Estimates for ideal, clean interfaces

{"compound": "MoP (10-11) grown on IrSi (010)", "method": "estimated r2SCAN+rVV10", "ideal work of separation [J m-2]": 3.6}
{"compound": "VN (100) grown on InN (11-20)", "method": "estimated r2SCAN+rVV10", "remark": "this method failed a lab check: work of separation", "ideal work of separation [J m-2]": 1.6}
{"compound": "film of Na (110) on V-terminated V2AlC (0001)", "method": "estimated r2SCAN+rVV10", "remark": "this method has passed no lab check, and failed one on pairs that react", "ideal work of separation [J m-2]": 1.5}
{"compound": "Mo (110) grown on MgBr2 (0001)", "method": "estimated r2SCAN+rVV10", "remark": "this method failed a lab check: work of separation", "ideal work of separation [J m-2]": 0.3}
{"compound": "R-3m Bi3Se4(0001) on Pm-3n Nb3Au(111)", "method": "estimated r2SCAN+rVV10", "ideal work of separation [J m-2]": 3.3}
{"compound": "TiAl (001) grown on Sn (101)", "method": "estimated r2SCAN+rVV10", "ideal work of separation [J m-2]": 3.4}
{"compound": "film of Y (0001) on YF3 (001)", "method": "estimated r2SCAN+rVV10", "remark": "this method failed a lab check: a work of adhesion's change between two substrates", "ideal work of separation [J m-2]": 1.3}
{"compound": "Ti3Al (10-10) grown on Cu2SnTe3 (121)", "method": "estimated r2SCAN+rVV10", "ideal work of separation [J m-2]": 2.8}
{"compound": "Fddd Ag2SO4(011) on Pm-3m Ca3PN(110)", "method": "estimated r2SCAN+rVV10", "ideal work of separation [J m-2]": 1.9}
{"compound": "P-3m1 Ti2O(10-10) on Fd-3m C(100)", "method": "estimated r2SCAN+rVV10", "remark": "this method failed a lab check: work of separation", "ideal work of separation [J m-2]": 6.9}
{"compound": "YNi2 (100) grown on tetragonal ZrO2 (001)", "method": "estimated r2SCAN+rVV10", "remark": "this method failed a lab check: work of separation", "ideal work of separation [J m-2]": 2.4}
{"compound": "InBi (001) grown on Nb2GaC (0001)", "method": "estimated r2SCAN+rVV10", "ideal work of separation [J m-2]": 2.4}
{"compound": "Zr5Te4 (100) grown on ZrGeTe4 (010)", "method": "estimated r2SCAN+rVV10", "remark": "this method failed a lab check: work of separation", "ideal work of separation [J m-2]": 1}
{"compound": "Fddd TiSi2(111) on P6/mmm YB2(11-20)", "method": "estimated r2SCAN+rVV10", "ideal work of separation [J m-2]": 3}
{"compound": "P21/c Pd7Se2(10-1) on Fd-3m Ca2Ta2O7(100)", "method": "estimated r2SCAN+rVV10", "remark": "this method failed a lab check: work of separation", "ideal work of separation [J m-2]": 1.1}
{"compound": "P4/mbm Hf3Ge2(100) on P42/nmc ZrO2(100)", "method": "estimated r2SCAN+rVV10", "remark": "this method failed a lab check: work of separation", "ideal work of separation [J m-2]": 2}